Estimates for ideal, clean interfaces

{"compound": "CsCl-type HoHg (110) covered by cubic Nb₃Al₂C (110)", "method": "ML-estimated r2SCAN+rVV10", "work of separation [J/m²]": 2.86}
{"compound": "Ca-terminated CaSnO₃ (010) covered by Ce (111)", "method": "ML-estimated r2SCAN+rVV10", "remark": "this method failed a lab check: a work of adhesion's change between two substrates", "work of separation [J/m²]": 1.6}
{"compound": "α-Ti₃AlC₂ (0001) covered by orthorhombic Cu₃Sn (100)", "method": "ML-estimated r2SCAN+rVV10", "work of separation [J/m²]": 3.65}
{"compound": "cubic Xe (111) covered by tetragonal AlInAs₂ (100) [zincblende (110)]", "method": "ML-estimated r2SCAN+rVV10", "work of separation [J/m²]": 0.17}
{"compound": "PtSi (011) covered by Nb (110)", "method": "ML-estimated r2SCAN+rVV10", "remark": "this method has passed no lab check, and failed one on pairs that react", "work of separation [J/m²]": 3.63}
{"compound": "perovskite YScO₃ (110) covered by tetragonal Sr₃SiO₅ (110)", "method": "ML-estimated r2SCAN+rVV10", "work of separation [J/m²]": 1.69}
{"compound": "trigonal IrGe₄ (10-11) covered by cubic TaC (100)", "method": "ML-estimated r2SCAN+rVV10", "work of separation [J/m²]": 1.87}
{"compound": "α-Po (100) covered by cubic Cu₃Au (111)", "method": "ML-estimated r2SCAN+rVV10", "work of separation [J/m²]": 1.25}